These calculated values have been blurred a little, so none is exact.

Approximate hybrid DFT (HSE06) predicts the metastable trap level E$_{t}$ − E$_{v}$ (2−/3−) for Mg on Hf's site next to Ta on Hf's site in HfZrO4 (Pc, an ordered alloy) to be about 5.59 eV.
Going by approximate DFT (r2SCAN), the minimum computed energy of the pair at 3.89 Å relative to the pair at its shortest separation (total charge -2) for a complex of Si-site C and Si-site Mg (C$_\text{Si}$–Mg$_\text{Si}$) in β-Si$_{3}$N$_{4}$ should be 0.75 eV.
Using approximate DFT (r2SCAN), we find that the ΔE$_{seg}$ (In$_{0.5}$Al$_{0.5}$As bulk → interface) for Sn substituting for Al, Ga or In at the In$_{0.5}$Al$_{0.5}$As/In$_{0.5}$Ga$_{0.5}$As(001) interface (0.72×10¹⁴/cm²) is -0.13 eV.
In the approximate DFT (r2SCAN) description of diffusion of Cu-site Ru via Cu vacancies in fcc Cu, the highest transition state energy for dopant hopping is 1.16 eV.
Approximate r2SCAN with HSE06 band edges φ$_{Bn}$ for NbSi2 on GaN(0001) (remark: this method failed its lab check): -0.4 eV.
The E(Ga site, 8th atomic layer of In$_{0.5}$Ga$_{0.5}$As) − E(main interface site) obtained with approximate DFT (r2SCAN) for B substituting for Al, Ga or In at the In$_{0.5}$Al$_{0.5}$As/In$_{0.5}$Ga$_{0.5}$As(001) interface (1.44×10¹⁴/cm²) is -0.05 eV.
We consider the LaYO$_{3}$(001)/tetragonal HfO$_{2}$(100) heterojunction, for which the approximate r2SCAN+rVV10 with HSE06 band edges valence band offset of LaYO$_{3}$ with respect to HfO$_{2}$ is -0.28 eV.
System: a Σ11(113) grain boundary in Ir with Si in hole 1 and H for its tight atom; functional: approximate LDA (VASP, on a learned potential's structure, mesh ang: 32); average segregation energy per defect: about -0.44 eV.
[approximate hybrid DFT (HSE06)] The impurity energy difference (In$_{0.5}$Ga$_{0.5}$As bulk minus InP bulk) for B in place of Ga or In at the interface of In0.5Ga0.5As on InP(001) (1.43×10¹⁴ per cm²) is -0.02 eV.
Checked the approximate DFT (r2SCAN) energy change on moving from the main interface site to an interstitial site in the interface for Li as an interstitial at the interface of GaAs on Ge(110) (1.46×10¹⁴ per cm²) and got 0.00 eV.
Here the migration energy for two-dimensional diffusion in the (0 0 1) plane for W$_\text{i}$ migration in rhombohedral YOF (doubly positive) (remark: In r2SCAN the search met a form with two or more host atoms on other elements' sites, 3.1 eV under the path's top) is given by approximate hybrid DFT (HSE06) as about 4.68 eV.
If approximate DFT (r2SCAN) is used for a complex of Al-site B and a vacancy on the Al sublattice (B$_\text{Al}$–V$_\text{Al}$) in wurtzite AlN (P6$_{3}$mc, hexagonal) (remark: B_Al–v_Al can rearrange into a lower defect; v_Al can rearrange into a lower defect), the resulting association energy for B$_\text{Al}$ (q = 0) + V$_\text{Al}$ (q = 0) -> (B$_\text{Al}$–V$_\text{Al}$) (q = 0) (isolated defects minus complex) is about 0.1 eV.
For Si substituting for Al, Ga or In at the In$_{0.5}$Al$_{0.5}$P/In$_{0.5}$Ga$_{0.5}$P(001) interface (0.78×10¹⁴/cm²), the approximate DFT (r2SCAN) ΔE$_{seg}$ (In$_{0.5}$Ga$_{0.5}$P bulk → interface) is 0.07 eV.
What does approximate hybrid DFT (HSE06) give for the metastable trap level E$_{t}$ − E$_{v}$ (4−/5−) of a complex of Si-site C and Si-site P (C$_\text{Si}$–P$_\text{Si}$) in beta-Si$_{3}$N$_{4}$ (remark: C_Si–P_Si(-5) can rearrange into a lower defect; C_Si–P_Si(-5) has rearranged away from the named sites; the host may rearrange around C_Si–P_Si(-5); C_Si–P_Si(-5) may not be converged; some electrons of C_Si–P_Si(-5) may be the host's own)? 4.81 eV.
The interfacial segregation energy (Si bulk reference) obtained with approximate DFT (r2SCAN) for P in place of Ge or Si at the interface of Ge on Si(110) (0.8×10¹⁴ per cm²) is 0.1 eV.
In the case of a complex of Hf-site Mg and Hf-site Ti (Mg$_\text{Hf}$–Ti$_\text{Hf}$) in ordered Hf$_{0.5}$Zr$_{0.5}$O$_{2}$ (Pc, monoclinic, ordered arrangement of the alloy atoms), the metastable trap level E$_{t}$ − E$_{v}$ (0/−) from approximate DFT (r2SCAN) is 0.7 eV.
The table lists the approximate DFT (r2SCAN) solute–vacancy pair binding energy (negative = repulsive) for Al migration by the vacancy mechanism in Rh (Fm-3m, fcc, on Rh's site, paired with a vacancy of Rh) as about 0.01 eV.
